Surrogate-model predictions

ML-estimated HSE06 run on wurtzite AlN in #186, Cr interstitial adjacent to C at the N position (remark: shallow levels aren't counted) finished: (2+/3+) triple donor level above the valence band = 0.14 eV
surrogate HSE06 run on m-HfO₂, Li interstitial adjacent to Cd at the Hf position finished: pairing energy for (Cd(Hf)-Liᵢ)[1+] formed from Cd(Hf)[0] + Liᵢ[1+] (isolated defects minus complex) = 0.46 eV
ML-predicted HSE06 run on 3C-SiC, Sr at the Si position adjacent to O at the C position finished: pairing energy for neutral defects (isolated defects minus complex) = 5.8 eV
estimated HSE06 run on sapphire (Al₂O₃), F interstitial adjacent to an Al self-interstitial (remark: shallow levels aren't counted) finished: (2-/0) transition level below the conduction band = 0.06 eV
surrogate HSE06 run on monoclinic ZrO₂, missing O atom adjacent to Li at the Zr position (remark: shallow levels aren't counted) finished: (2-/1-) double acceptor level above the valence band = 4.64 eV
surrogate HSE06 run on zinc-blende GaAs, Re at the Ga position adjacent to a Ga-on-As antisite finished: pairing energy for EF at the CBM (isolated defects minus complex) = 0.65 eV
ML-HSE06 run on MgO in Fm-3m, N migration by the interstitial mechanism, rock-salt, charge +3 finished: migration barrier = 1.37 eV
surrogate HSE06 run on wurtzite GaN in #186, Ga self-interstitial adjacent to a missing N atom finished: pairing energy for neutral defects (isolated defects minus complex) = 3.39 eV
ML-HSE06 run on diamond cubic Si in #227, substitutional Pt adjacent to substitutional Pd finished: pairing energy for neutral defects (isolated defects minus complex) = 1.22 eV
ML-HSE06 run on ordered Hf₀.₅Zr₀.₅O₂ in #7, Cu interstitial adjacent to Al at the Hf position, an ordered alloy finished: pairing energy for (Al(Hf)-Cuᵢ)[1+] formed from Al(Hf)[1-] + Cuᵢ[2+] (isolated defects minus complex) = 1.31 eV
ML-predicted HSE06 run on bixbyite In₂O₃, Ge at the In position adjacent to Ca at the In position (remark: shallow levels aren't counted) finished: (0/1+) donor level above the valence band = 0.47 eV
surrogate r²SCAN run on rutile GeO₂ in #136, diffusion of interstitial Ga, q = +1 finished: migration barrier = 0.66 eV